Machine-learning estimates, not calculations

compound & system & theory & remark & location of ε(+2/+1) above the valence band edge [eV] \\
\hline
baddeleyite-type HfO2 & Si_Hf-Cr_i pair & ML-estimated HSE06 & shallow levels aren't counted & 2.95 \\